Values estimated by a neural network for real and hypothetical materials (not first-principles results).

Q: What does ML-r2SCAN give for orthorhombic V11Ga [Immm]?
A: The plasma frequency is 3.3 eV.

Q: What does ML-r2SCAN give for BaLaAlCu2 [P4/mbm]?
A: The plasma frequency is 3.1 eV.